These notes report only estimates from a machine-learned model of what the named methods would give, not calculations or measurements. Some random noise has been added.

The estimated HSE06 value of the binding energy (neutral pair relative to its separate neutral parts, positive if bound) for a complex of P at a site normally held by O and a single Na atom replacing Zn at nearest-neighbour separation in ZnO (P63mc) is about 0.2 eV.
Within estimated r2SCAN, the bulk-to-interface segregation energy for an interstitial Hf atom placed at the La-on-SiGe(001) interface (remark: an idealized interface) comes to -1.9 eV.
Note on the Nb interstitial in the first coordination shell of Ti substituting for Cd in zinc-blende CdTe: neutral-pair binding energy with estimated HSE06 is 1.6 eV.
The estimated HSE06 binding energy of the added interstitial for an extra Ag atom between lattice sites held at a vacancy whose nearest neighbours include one Ga in Si (Fd-3m) (remark: all defects neutral) is 4.2 eV.
For a system consisting of Co(0001) on baddeleyite-type ZrO2(001) with F at a coverage of 1/2 ML where the two meet (remark: not checked against measurements), the estimated r2SCAN relaxed work of adhesion is about 1.48 J/m2.
Question: For the Au(111)/WO3(001) (monoclinic tungsten trioxide structure) junction incorporating F at 0.60 monolayer coverage (remark: this method failed a lab check: a work of adhesion's change between two substrates), what is the relaxed separation work (lower of the values for leaving the impurity on the film or on the substrate) in estimated r2SCAN+rVV10? Answer: 0.4 J/m2.
According to estimated HSE06, the binding energy for substitutional Re on the Zn site in the first coordination shell of a single Cu interstitial in zinc-blende ZnS (remark: all defects neutral) equals about 0.81 eV.
The short answer is that the estimated HSE06 association energy (energy released on pairing, with all species neutral) for a single Mo interstitial adjacent to Se occupying one F site in fluorite CaF2 is 6.1 eV.
